MgLaCu₄Zn₂ [P4/mmm] by ML-DFT (r2SCAN) -> bare plasma frequency ω_pl 5.3 eV
BiNi2AlO6 [R3] by ML-hybrid DFT (HSE06) -> optical dielectric constant 5.0
a-Te₆₉Ge₂₆Sb₅ by an ML model of a learned potential -> mass density (ρ) 5.4 g/cm3
Ba6As2PO [P21/c] by ML-r2SCAN+rVV10 -> bulk modulus K 35 GPa